Estimates, from a fitted model

Columns: ML-estimated incompressibility [GPa]; ML-estimated Debye temperature [kelvin]; ML-estimated rigidity modulus [GPa]; ML-estimated fusion temperature [K]; ML-estimated Young's modulus E [GPa]
Cu$_{2}$SiO$_{4}$, 96 479 54 1477 143
Dy$_{1.7}$Lu$_{0.3}$O$_{3}$, 151 385 68 2595 179
Sr6Ta2Cu4Ge3O21, 106 397 48.7 1785 127
Cu$_{1.27}$Co$_{1.73}$O$_{4}$, 180 441 61 1440 165
AsCaHS$_{5}$Zn, 34.6 274 17.9 884 45.8
TiP$_{2}$Br$_{8}$O$_{3}$, 10.1 141 6.2 428 15.8
PbLaO$_{3}$, 115 308 45.2 1718 119
Mn4CeAs12, 84 343 59 1291 140
Al0.72Sn0.08Co6.32W0.88, 209 442 97 1532 256
K$_{3}$Fe$_{4}$H$_{6}$Cl$_{3}$O$_{9}$, 32.1 303 16.0 800 41.1
LiAg$_{3}$(ReO$_{3}$)$_{2}$, 118 277 41.2 1300 107
Y5C3, 72 314 32.3 1985 81
CeAsO$_{3}$ (Pnma), 108 377 46.8 1617 120
Hf$_{3}$Ge$_{7}$, 123 351 73 1514 184
Ge$_{3}$Rh, 125 347 57 1090 147
EuTe$_{0.5}$C$_{1.5}$N$_{2}$O$_{2}$ (R3c), 51 269 22.1 962 58
V0.14Ti0.86B1.97, 249 1156 246 3154 557
Rb$_{11}$Tl$_{6}$F$_{29}$, 27.4 177 10.8 896 28.2
AgTe4N, 32.8 153 15.2 711 39.1
Tl$_{0.53}$Cd$_{1.47}$Mn$_{2}$O$_{7}$, 158 389 51 1293 133
Mo$_{0.9}$Cr$_{0.1}$S$_{2}$, 53 321 39.4 1481 95
Zn$_{3}$Co$_{4}$O$_{9}$, 210 521 80 1889 211
Cr$_{4}$Fe$_{3}$SiSe$_{11}$, 58 262 29.6 1285 75
Na3VO4, 47.4 427 24.0 1215 61
ZnNi$_{3}$Se$_{4}$, 84 262 30.6 1181 81
Mg$_{0.69}$Fe$_{0.31}$O, 159 717 95 2194 233
Ge2Ir3, 244 283 84 1619 223
Ce2Pd1.31Mg1.69, 48.8 191 19.2 1044 53
KTl$_{2}$F$_{3}$, 24.1 157 9.9 686 25.8
CS, 4.15 137 2.69 217 6.7
Sm$_{1.54}$Bi$_{0.46}$Ir$_{2}$O$_{7}$, 191 365 66 1788 179
MoAuCoAl, 196 241 51 1534 141